Estimates, from a fitted model

# ML-estimated fundamental gap [electronvolts]
AsCsFe is 0.55
Nb2Sb2PbO9 is 2.9
In0.2Bi1.8Se3 is 0.61
K3GdSb2S8 is 2.1
Hg2.94Cd0.06AsSe4I is 2.1
K2Pb(AsS3)2 is 1.9
La2OS2 is 3.1
Hf0.99Co0.01S2 is 2.0
Si3N3.99B0.01 is 5.2
Rb0.5Li0.5Nb3Te2O12 is 3.5
Cd0.9Cu0.1BiS2Br is 1.8
HgFeK2Cl7 is 2.2
BaCu0.9Ag0.1TeF is 2.3
BaMn6O22 is 1.6
SnGa2Lu2Ba4S12 is 2.9
Ba2B4.8Sc1.2O11 is 5.2